Estimated by a model fitted to DFT

| compound | method | remark | result |
|---|---|---|---|
| R3̄m YOF(011̄2) on Fm3̄m Xe(111) | ML-estimated r2SCAN+rVV10 | - | ideal work of separation (W_sep) 0.19 J/m² |
| Pm3̄m TiIr₃(100) on R3̄m Sb₂Te₃(0001) | ML-estimated r2SCAN+rVV10 | this method failed a lab check: work of separation | ideal work of separation (W_sep) 2.13 J/m² |
| Pnma NiGe(001) on Pm-3m Sr3SnO(100) | ML-estimated r2SCAN+rVV10 | - | ideal work of separation (W_sep) 1.83 J/m² |
| Pnnm FeSe₂(101) on Ibam SiSe₂(110) | ML-estimated r2SCAN+rVV10 | - | ideal work of separation (W_sep) 0.35 J/m² |
| TiAl(101)/ζ-Fe2N-structured W₂C(111) | ML-estimated r2SCAN+rVV10 | this method has passed no lab check, and failed one on pairs that react | separation work 3.81 J/m² |
| Pm3̄m Pd₃Sn(111) on Fm3̄m Cu(111) | ML-estimated r2SCAN+rVV10 | - | ideal work of separation (W_sep) 2.97 J/m² |
| Im-3m Ta(111) on P3221 SiO2(10-10) | ML-estimated r2SCAN+rVV10 | this method failed a lab check: work of separation | ideal work of separation (W_sep) 3.14 J/m² |
| P4/mmm CuAu(101) on Fm3̄m TaC(100) | ML-estimated r2SCAN+rVV10 | - | ideal work of separation (W_sep) 2.11 J/m² |
| Fm-3m Co(111) on Pmn21 Ag3PS4(010) | ML-estimated r2SCAN+rVV10 | this method failed a lab check: work of separation | ideal work of separation (W_sep) 1.74 J/m² |
| Im3̄m Fe(110) on Pm3̄m TiRu(110) | ML-estimated r2SCAN+rVV10 | - | ideal work of separation (W_sep) 4.63 J/m² |
| Fm3̄m Au(111) on P6₃/mmc Ti₃SiC₂(0001) | ML-estimated r2SCAN+rVV10 | - | ideal work of separation (W_sep) 4.33 J/m² |
| P3₂21 SiO₂(101̄0) on P4₂/mnm NiF₂(110) | ML-estimated r2SCAN+rVV10 | - | ideal work of separation (W_sep) 2.02 J/m² |
| Pnma Co₂Si(100) on P2₁2₁2 Pd₇Se₄(010) | ML-estimated r2SCAN+rVV10 | - | ideal work of separation (W_sep) 3.39 J/m² |
| Zr(0001) on ZnAl2O4(001) (spinel structure) | ML-estimated r2SCAN+rVV10 | this method failed a lab check: a work of adhesion's change between two substrates | separation work 2.02 J/m² |
| P4/nmm AcOBr(001) on R3̄c LaAlO₃(011̄2) | ML-estimated r2SCAN+rVV10 | - | ideal work of separation (W_sep) 0.25 J/m² |
| TiAl(101)/zircon-structured ZrSiO₄(101) | ML-estimated r2SCAN+rVV10 | this method failed a lab check: a work of adhesion's change between two substrates | separation work 1.73 J/m² |
| Os(0001)/Mg-terminated aluminium diboride-structured MgB₂(0001) | ML-estimated r2SCAN+rVV10 | this method has passed no lab check, and failed one on pairs that react | separation work 3.61 J/m² |
| P6₃/mmc MoSe₂(0001) on I4̄2d AgGaS₂(101) | ML-estimated r2SCAN+rVV10 | - | ideal work of separation (W_sep) 0.32 J/m² |
| Fd-3m C(111) on Fm-3m K2S(111) | ML-estimated r2SCAN+rVV10 | - | ideal work of separation (W_sep) 0.68 J/m² |
| Cmcm ScSi(111) on P6/mmm LaZn₅(101̄0) | ML-estimated r2SCAN+rVV10 | - | ideal work of separation (W_sep) 2.08 J/m² |
| Pa3̄ PdAs₂(111) on P6₃/mmc Na₃P(0001) | ML-estimated r2SCAN+rVV10 | this method failed a lab check: work of separation | ideal work of separation (W_sep) 1.27 J/m² |
| Fm-3m CoSi2(110) on P42/mnm RuO2(110) | ML-estimated r2SCAN+rVV10 | - | ideal work of separation (W_sep) 2.87 J/m² |
| P6₃/mmc Os(0001) on Fm3̄m Au(110) | ML-estimated r2SCAN+rVV10 | - | ideal work of separation (W_sep) 3.25 J/m² |
| Pnma PdGe(101) on P4₂/mnm MgF₂(110) | ML-estimated r2SCAN+rVV10 | this method failed a lab check: work of separation | ideal work of separation (W_sep) 0.49 J/m² |
| Fm3̄m Ni(100) on P6₃/mmc WSe₂(0001) | ML-estimated r2SCAN+rVV10 | this method failed a lab check: work of separation | ideal work of separation (W_sep) 1.3 J/m² |
| P2₁/m ZrSe₃(001) on P4̄m2 Si₃Ge(112) [diamond structure (110)] | ML-estimated r2SCAN+rVV10 | - | ideal work of separation (W_sep) 0.73 J/m² |
| Pm3̄n V₃Si(100) on I4/mcm Ir₃Si(001) | ML-estimated r2SCAN+rVV10 | - | ideal work of separation (W_sep) 5.76 J/m² |
| Fm3̄m Fe₃Si(110) on Pnma CaZrO₃(100) | ML-estimated r2SCAN+rVV10 | this method failed a lab check: work of separation | ideal work of separation (W_sep) 1.92 J/m² |
| I4̄2d CuPN₂(110) on I4̄2d CuInTe₂(103) | ML-estimated r2SCAN+rVV10 | - | ideal work of separation (W_sep) 0.78 J/m² |
| Fm3̄m Rb₂TeCl₆(110) on R3̄m Ge₄As₂Te₇(0001) | ML-estimated r2SCAN+rVV10 | - | ideal work of separation (W_sep) 0.18 J/m² |
| Im3̄m Mo(110) on Fm3̄m LaBi(100) | ML-estimated r2SCAN+rVV10 | - | ideal work of separation (W_sep) 2.21 J/m² |
| Im3̄m K(100) on P4/nmm LaCuOSe(100) | ML-estimated r2SCAN+rVV10 | this method failed a lab check: work of separation | ideal work of separation (W_sep) 0.6 J/m² |